Surrogate-model predictions

zinc-blende InP [F-43m], P on In's site next to W on In's site by ML-HSE → pair binding energy (positive if bound) for (P<sub>In</sub>–W<sub>In</sub>)<sup>••</sup> formed from P<sub>In</sub><sup>•</sup> + W<sub>In</sub><sup>•</sup> 0.38 eV